Approximate values: calculated results with some random noise added.

For reference, the approximate r²SCAN+rVV10 with HSE06 band edges electron barrier for hexagonal MnAs(10-10) on top of orthorhombic PtO2(010) (remark: this method failed a lab check: a barrier's change between two metals on one substrate) is 0.83 eV.
For cubic TiN(100) on top of orthorhombic BaMgF4(010) (remark: this method failed a lab check: a barrier's change between two metals on one substrate), the electron barrier at the approximate r²SCAN+rVV10 with HSE06 band edges level of theory is about 1.6 eV.
Checked the approximate r²SCAN with HSE06 band edges electron barrier for a Cr3Ga contact to 6H-SiC(000-1) (remark: this method failed its lab check) and got 1.62 eV.
The electron barrier that approximate r²SCAN with HSE06 band edges assigns to a ScRh contact to O-terminated diamond(001) (remark: this method failed its lab check) is 4.02 eV.
At the approximate r²SCAN with HSE06 band edges level, the electron barrier for a Pd2Si contact to InAlP2(110) (remark: this method failed a lab check: a barrier's change between two contacts on one III–V crystal; this method failed a lab check: a barrier's change between two nitrides or other such compounds on Si or Ge) is about 1.23 eV.
Based on approximate r²SCAN+rVV10 with HSE06 band edges, the electron barrier for cubic TiRu(110) on top of cubic BP(110) (remark: this method failed a lab check: a barrier's change between two metals on one substrate) is estimated at 0.97 eV.
In approximate r²SCAN with HSE06 band edges, the electron barrier associated with a Sn contact to Ge(001) is 0.21 eV.
For reference, the approximate r²SCAN with HSE06 band edges electron barrier for Zr2Ag on SiGe(001) (remark: this method failed its lab check) is 0.98 eV.
Note on the interface between Pb(111) and SrO-terminated SrTiO3(001) (cubic perovskite structure): electron barrier with approximate r²SCAN+rVV10 with HSE06 band edges is about 0.89 eV.
[approximate r²SCAN+rVV10 with HSE06 band edges] The electron barrier for tetragonal NbPd3(001) on top of orthorhombic Sr2Nb2O7(010) (remark: this method failed a lab check: a barrier's change between two metals on one substrate) is about 0.1 eV.
Q: What is the approximate r²SCAN with HSE06 band edges electron barrier for a TiAl contact to GaSb(001) (remark: this method failed a lab check: a barrier's change between two contacts on one III–V crystal; this method failed a lab check: a barrier's change between two nitrides or other such compounds on Si or Ge)? A: about 0.5 eV.
With the approximate r²SCAN+rVV10 with HSE06 band edges functional, the electron barrier for Fm-3m Al(111) on Fdd2 PdF4(100) (remark: this method failed a lab check: a barrier's change between two metals on one substrate) works out to 1.03 eV.
